Estimated by a model fitted to DFT

According to estimated r2SCAN+rVV10, Pm-3m ScPt(110) on Cmc21 BaMgF4(010) (remark: this method failed a lab check: work of separation) has a work of separation of 0.6 J/m².

At the estimated r2SCAN+rVV10 level, cubic Li3Sb(110) covered by cubic CsH(100) shows a work of separation of 0.5 J/m².

According to estimated r2SCAN+rVV10, hexagonal WS2(0001) covered by α-BiTaO4(010) has a work of separation of 0.3 J/m².

According to estimated r2SCAN+rVV10, hexagonal Zr5Ge3(10-10) covered by cubic RhSi(110) has a work of separation of 3.7 J/m².

According to estimated r2SCAN+rVV10, cubic Ti2C(100) covered by pyrite-type PdAs2(100) has a work of separation of 2.7 J/m².

At the estimated r2SCAN+rVV10 level, cubic Cu3NbS4(110) covered by double perovskite Ca3WO6(010) shows a work of separation of 1.1 J/m².

At the estimated r2SCAN+rVV10 level, C15 NdMg2(111) covered by monoclinic Ir4Si5(10-1) shows a work of separation of 3.1 J/m².

According to estimated r2SCAN+rVV10, cubic TiC(100) covered by MAX-phase Ti2GaN(0001) has a work of separation of 4.3 J/m².

At the estimated r2SCAN+rVV10 level, orthorhombic NiGe(101) covered by orthorhombic BaPd(010) shows a work of separation of 1.7 J/m².

According to estimated r2SCAN+rVV10, cubic LaZn(100) covered by hexagonal Be(0001) has a work of separation of 2.6 J/m².

According to estimated r2SCAN+rVV10, P63/mmc Zn(0001) on Pnma Ni2Ge(100) has a work of separation of 2.3 J/m².

At the estimated r2SCAN+rVV10 level, tetragonal Co2B(110) covered by cubic TiC(100) shows a work of separation of 3.5 J/m².

At the estimated r2SCAN+rVV10 level, P63/mcm Ti5Si3(10-10) on I4/mcm Fe2B(211) shows a work of separation of 4.4 J/m².

At the estimated r2SCAN+rVV10 level, orthorhombic Ag3Sn(021) covered by hexagonal WC(11-20) shows a work of separation of 2.5 J/m².

According to estimated r2SCAN+rVV10, P4/mmm MnPt(110) on C2/m As2Te3(001) (remark: this method failed a lab check: work of separation) has a work of separation of 1.9 J/m².

At the estimated r2SCAN+rVV10 level, cubic YPt3(111) covered by rhombohedral Y2C(0001) shows a work of separation of 3.3 J/m².